README: all listed values are machine-learned estimates of what the stated method would give and should not be cited as calculations or measurements. Some random noise has been added.

Turning to the complex formed by an interstitial lithium atom and a substitutional titanium impurity in Ge, the ML-estimated hybrid DFT (HSE06) binding energy (positive if they attract) (between neutral defects) amounts to 0.7 eV.
For a system consisting of the La/Si(001) interface with the O interstitial (remark: an idealized interface), the ML-estimated DFT (r2SCAN) solute segregation energy (energy with the dopant at its preferred interface site less that with it in the semiconductor) is -2.8 eV.
Note on W at an interstitial site attached to the vacancy-centred Ga2V cluster in Si (elemental silicon): trapping energy (energy released when the neutral cluster binds one more neutral interstitial) with ML-estimated hybrid DFT (HSE06) is 2.7 eV.
Question: For an interstitial manganese atom paired with a bromine dopant on a nitrogen site (Mn_i–Br_N) in zincblende BN, what is the binding energy for neutral defects (energy released on pairing) in ML-estimated hybrid DFT (HSE06)? Answer: 0.4 eV.
Next is the Te_Si substitutional defect at the boundary between SiGe(110) and a film of PtGa2 (remark: an idealized interface), where ML-estimated DFT (r2SCAN) puts the segregation energy at -2.26 eV.
The ML-estimated hybrid DFT (HSE06) number for the pair binding energy (neutral defects, > 0 is attractive) of As on O's site next to interstitial B in cubic Y2O3 (Ia-3) is about 4.1 eV.
The relaxed work of separation (cost per unit area of detaching the film, with the impurity on the more favourable face) obtained with ML-estimated r²SCAN+rVV10 for a layer of Ir(111) on a substrate of SrO(110) with F impurities at 8.9e14 cm⁻² sandwiched between them (remark: this method failed a lab check: a work of adhesion's change between two substrates) is 1.61 J/m².
This section concerns the Mg_Ge–Si_Ge center in Ge (germanium), whose binding energy (positive if they attract) (between neutral defects) in ML-estimated hybrid DFT (HSE06) is 0.39 eV.
For the V(110)/Zr-terminated Zr2SnC(0001) interface after the addition of O at 8.2 atoms per nm² (remark: not checked against measurements), we find the ML-estimated DFT (r2SCAN) relaxed interfacial work of separation to be about 2.7 J/m².
For the E_bind for neutral pair from neutral constituents (energy cost of separating the pair) of a Cu–Ru defect pair (Cu_i–Ru_i) in alpha-Al2O3, ML-estimated hybrid DFT (HSE06) yields about -0.37 eV.
The ML-estimated hybrid DFT (HSE06) number for the interstitial binding energy (relative to the existing neutral cluster and a distant neutral interstitial, positive if bound) of a single Au interstitial bound to a vacancy whose nearest neighbours include four P in Ge is 3.8 eV.
The ML-estimated r²SCAN+rVV10 number for the relaxed work of separation (cost per unit area of detaching the film, with the impurity on the more favourable face) of the Mo(110)-on-NaCl(110) interface carrying B at 1/4 monolayer coverage (remark: this method failed a lab check: a work of adhesion's change between two substrates) is 0.6 J/m².
The entry for the Mn_i defect at the interface that Si(110) forms with YC2 (remark: an idealized interface) records the ML-estimated DFT (r2SCAN) solute segregation energy (energy with the dopant at its preferred interface site less that with it in the semiconductor) as -1.6 eV.
We report the ML-estimated r²SCAN+rVV10 work of separation for Cr(110) bonded to LaOBr(001) with H at an areal density of 4.9 nm^-2 in between (remark: this method failed a lab check: a work of adhesion's change between two substrates) as about 0.35 J/m².
For an interstitial Zn atom placed at the La-on-Ge(001) interface (remark: an idealized interface), the best-site segregation energy (interface minus semiconductor interior) expected from ML-estimated DFT (r2SCAN) is -3.2 eV.
If you need the binding energy of the complex (isolated defects minus complex) for neutral defects for Cl_i-Co_i in bromellite (BeO), ML-estimated hybrid DFT (HSE06) gives 4.6 eV.
